Estimates for ideal, clean interfaces

Cu3Au(100) [Pm-3m]/Nb3Si(100) [P42/n] junction; ML-predicted r2SCAN+rVV10; work per unit area to separate the interface into two free surfaces: 3.83 J m-2